Machine-learning estimates, not calculations

monoclinic HfO2 in P21/c, Lu substituting for Hf complexed with N substituting for O (Lu_{Hf}–N_{O}) by ML-predicted HSE06 -> association energy (Lu_{Hf}′ + N_{O}′ → (Lu_{Hf}–N_{O})′′, positive means attraction) -0.42 eV